# Output of a DFT surrogate

[ML-r2SCAN] Ag3 Cu1 I4 [I-42m]: electronic dielectric permittivity εel (r2SCAN meta-GGA) = 5.16
[ML-HSE06 with spin–orbit coupling] junction between InxAl1−xP (x = 0.3125) and InxGa1−xP (x = 0.4375), (001) orientation, at the in-plane lattice constant of In0.1875Ga0.8125As (remark: this method failed a lab check): conduction band offset Ec(In0.4375Ga0.5625P) − Ec(In0.3125Al0.6875P) = 0.13 eV